A fitted model's guesses for known or invented materials:

Task: estimate the ML-HSE result for Bi2O6Pt (space group Pc).
Answer: Δn 0.259

Q: What does ML-HSE give for NiTiF6 (space group R-3)?
A: The Δn is 0.015.

Q: What does ML-PBE0, of the electrons alone, at long wavelengths give for dibarium germanate (space group Pnma)?
A: The Δn is 0.031.

Task: estimate the ML-HSE result for sodium dysprosium double tungstate (space group P2/c).
Answer: Δn 0.100

Task: estimate the ML-r²SCAN+U and HSE06 result for AsGa2NO4 (space group P2_1/m).
Answer: Δn 0.077

Task: estimate the ML-HSE result for N3NbO7 (space group Aem2).
Answer: Δn 0.160

Task: estimate the ML-HSE result for KNa2CrO4 (space group I-42m).
Answer: Δn 0.014

Task: estimate the ML-HSE06, of the electrons alone, at long wavelengths result for Ca2HfO4 (space group Pnma).
Answer: Δn 0.042

Task: estimate the ML-HSE result for Sr3MgBi2O9 (space group P63/mmc).
Answer: Δn 0.051

Task: estimate the ML-r²SCAN+U and HSE06 result for ScSnTaO6 (space group P42nm).
Answer: Δn 0.116

Q: What does ML-r²SCAN give for Bi6Cl5Cs2O20Sc3 (space group P-1)?
A: The Δn is 0.129.

Q: What does ML-HSE give for O9Rb2Si3Zr (space group Immm)?
A: The Δn is 0.027.

Q: What does ML-r²SCAN give for BaLi2S4Sn (space group P3_121)?
A: The Δn is 0.019.

Q: What does ML-HSE give for BaMnS3Sr (space group Pnma)?
A: The Δn is 0.026.

Task: estimate the ML-HSE result for YAc2ScO6 (space group R3).
Answer: Δn 0.042

Task: estimate the ML-r²SCAN+U and PBEsol+U result for Nb2O9Ti2 (space group P4/n).
Answer: Δn 0.158

Task: estimate the ML-r²SCAN and HSE06 result for AlIn4RhSe8 (space group P6_3cm).
Answer: Δn 0.066

Task: estimate the ML-r²SCAN+U and HSE06 result for MnV3(SbO4)6 (space group P1).
Answer: Δn 0.119

Task: estimate the ML-HSE result for Ag2LuS2Se2Y (space group P-1).
Answer: Δn 0.136

Q: What does ML-r²SCAN, of the electrons alone, at long wavelengths give for BaZn3SiSe4S4 (space group Ama2)?
A: The Δn is 0.148.

Q: What does ML-HSE give for Mg2GaSbS6 (space group R3)?
A: The Δn is 0.029.

Q: What does ML-HSE give for KNaS (space group Pnma)?
A: The Δn is 0.016.

Q: What does ML-r²SCAN and HSE06 give for HgS2O7 (space group P21/c)?
A: The Δn is 0.042.

Q: What does ML-r²SCAN and r²SCAN+rVV10 give for Rb2SCl6 (space group Fm-3m)?
A: The Δn is 0.000.